Machine-learning estimates for real and hypothetical materials

ML-r²SCAN+rVV10 run on Al(110)/single-layer SnO junction finished: unrelaxed work of separation = 0.63 J/m²
ML-r²SCAN+rVV10 run on monolayer α-In2Se3 (tetrahedral In down) on Pt3Sn(111) finished: unrelaxed work of separation = 0.49 J/m²
ML-r²SCAN+rVV10 run on Nb2CS2/single-layer SnSe junction finished: unrelaxed work of separation = 0.43 J/m²
ML-r²SCAN+rVV10 run on Ta(111)/single-layer SnS junction finished: unrelaxed work of separation = 5.29 J/m²
ML-r²SCAN+rVV10 run on Cr(110)/single-layer antimonene junction finished: unrelaxed work of separation = 1.81 J/m²
ML-r²SCAN+rVV10 run on Co(0001)/single-layer GaSe junction finished: unrelaxed work of separation = 0.81 J/m²
ML-r²SCAN+rVV10 run on Ag(100)/single-layer WSe2 junction finished: unrelaxed work of separation = 0.68 J/m²
ML-r²SCAN+rVV10 run on Mo(111)/single-layer SnS2 junction finished: unrelaxed work of separation = 7.90 J/m²
ML-r²SCAN+rVV10 run on Cd(0001)/single-layer MoSe2 junction finished: unrelaxed work of separation = 0.47 J/m²
ML-r²SCAN+rVV10 run on Ti2CCl2/single-layer h-BN junction finished: unrelaxed work of separation = 0.26 J/m²
ML-r²SCAN+rVV10 run on NbSe2/single-layer HfSe2 junction finished: unrelaxed work of separation = 0.26 J/m²
ML-r²SCAN+rVV10 run on VS2/single-layer α-In2Se3 (tetrahedral In down) junction finished: unrelaxed work of separation = 0.25 J/m²
ML-r²SCAN+rVV10 run on Pb(100)/single-layer SnS junction finished: unrelaxed work of separation = 0.44 J/m²
ML-r²SCAN+rVV10 run on NiSi2(111)/single-layer MoTe2 junction finished: unrelaxed work of separation = 0.44 J/m²
ML-r²SCAN+rVV10 run on In(001)/single-layer BiOBr junction finished: unrelaxed work of separation = 0.29 J/m²
ML-r²SCAN+rVV10 run on monolayer MoSe2 on TaC(100) finished: unrelaxed work of separation = 0.72 J/m²